Predictions of a model fitted to DFT for possibly hypothetical materials

When ZnKSbSe2 [Cmme] is calculated with ML-r2SCAN, the r2SCAN gap without SOC is 0.97 eV.

When C24H20I2N4O10 [P-1] is calculated with ML-r2SCAN, the r2SCAN gap without SOC is 1.82 eV.

When Na3SrHfAlF12 [P-1] is calculated with ML-r2SCAN, the r2SCAN gap without SOC is 7.68 eV.

We ran ML-r2SCAN on C20H23N3O7 [P1] and found that its r2SCAN gap without SOC is 2.25 eV.

When CuSeO4 [P21] is calculated with ML-r2SCAN, the r2SCAN gap without SOC is 1.39 eV.

We ran ML-r2SCAN on Rb2CaHgSb2 [Ibam] and found that its r2SCAN gap without SOC is 0.87 eV.

We ran ML-r2SCAN on Ga12H8N2Se4S2 [C2/c] and found that its r2SCAN gap without SOC is 2.04 eV.

We ran ML-r2SCAN on TlAl2K9O9 [P1] and found that its r2SCAN gap without SOC is 2.31 eV.

We ran ML-r2SCAN on Ca5Sb3H [P63/mcm] and found that its r2SCAN gap without SOC is 0.52 eV.

We ran ML-r2SCAN on C9H24Cl2As2O [P-1] and found that its r2SCAN gap without SOC is 4.25 eV.

When AuScO2 [R-3m] is calculated with ML-r2SCAN, the r2SCAN gap without SOC is 2.15 eV.

We ran ML-r2SCAN on C10H8Br2F2Pb [C2/c] and found that its r2SCAN gap without SOC is 3.39 eV.

We ran ML-r2SCAN on C22H4F8O2 [P-1] and found that its r2SCAN gap without SOC is 1.91 eV.

We ran ML-r2SCAN on SrBaAg2P2 [P-3m1] and found that its r2SCAN gap without SOC is 0.43 eV.

We ran ML-r2SCAN on Na16Po3TeSe4 [P4/mmm] and found that its r2SCAN gap without SOC is 1.70 eV.

We ran ML-r2SCAN on Tl2SnI6 [P-31m] and found that its r2SCAN gap without SOC is 0.79 eV.

When AlZn2AgTe4 [I-42m] is calculated with ML-r2SCAN, the r2SCAN gap without SOC is 1.64 eV.

We ran ML-r2SCAN on Ca2PbF6 [Ama2] and found that its r2SCAN gap without SOC is 5.67 eV.

We ran ML-r2SCAN on Si4H17F2O12P3Zn2 [Pc] and found that its r2SCAN gap without SOC is 5.77 eV.

We ran ML-r2SCAN on PdK2Cl3F [P21] and found that its r2SCAN gap without SOC is 1.76 eV.

We ran ML-r2SCAN on PbHgTa2O7 [R-3m] and found that its r2SCAN gap without SOC is 1.94 eV.

When Na4SeO5 [P422] is calculated with ML-r2SCAN, the r2SCAN gap without SOC is 2.21 eV.

When Zn3Rb2S4 [Ibam] is calculated with ML-r2SCAN, the r2SCAN gap without SOC is 3.31 eV.

When K4OBrF [Cmcm] is calculated with ML-r2SCAN, the r2SCAN gap without SOC is 1.45 eV.

We ran ML-r2SCAN on SrTeO4 [P6/m] and found that its r2SCAN gap without SOC is 3.25 eV.

We ran ML-r2SCAN on SrH4As2S4 [P41212] and found that its r2SCAN gap without SOC is 3.10 eV.

We ran ML-r2SCAN on Hf2N2S [P-3m1] and found that its r2SCAN gap without SOC is 1.20 eV.

We ran ML-r2SCAN on CsPb(SO3)F [P-6m2] and found that its r2SCAN gap without SOC is 3.83 eV.

We ran ML-r2SCAN on Cs3H9IrPt [C2] and found that its r2SCAN gap without SOC is 1.75 eV.

When C4Ag4MgN6S4 [C2/c] is calculated with ML-r2SCAN, the r2SCAN gap without SOC is 2.36 eV.

When AmCO3 [Pmmn] is calculated with ML-r2SCAN, the r2SCAN gap without SOC is 0.82 eV.

We ran ML-r2SCAN on N22H4F8O2 [R-3] and found that its r2SCAN gap without SOC is 3.13 eV.